Within ML-r²SCAN+rVV10, averaged at 300 K, Ag2Cu2O5Se (P-1, No. 2) is found to have a mean hole effective mass mh* of 4.0 m_0.
Within ML-r²SCAN+rVV10, RbReO4 (I41/a) is found to have a bulk modulus K of 25.7 GPa.
BeHg2Se3 (Cmc21, No. 36) was studied in ML-r²SCAN+rVV10, where its predicted VBM–CBM gap equals 0.66 eV.
Bi2InNbO7(130) surface (Imma, No. 74) (from the bulk band edges) was studied in ML-hybrid DFT (HSE06), where its ionization energy equals 6.29 eV.
TiWN3 (C2/m) was studied in ML-DFT (r2SCAN), where its shear elastic modulus equals 138 GPa.
Within an ML model of a dielectric-dependent hybrid+SOC, the Sr0.5Pb0.5Sn0.5Ti0.5O3/KxAg1−xNbO3 (x = 0.5) heterojunction, coherently strained to (001)-oriented Sr0.5Pb0.5HfO3 (remark: this method failed a lab check) is found to have a conduction band offset ΔEc (positive if lower in Sr0.5Pb0.5Sn0.5Ti0.5O3) of -1.37 eV.
amorphous Sr50Si28Y22 oxynitride with 30% N was studied in an ML model of a learned potential, where its mass density equals 4.20 g/cm³.
Within ML-DFT (r2SCAN), Ga8GeO14(010) surface (Pmc21, No. 26) is found to have a surface formation energy of 1.18 J m⁻².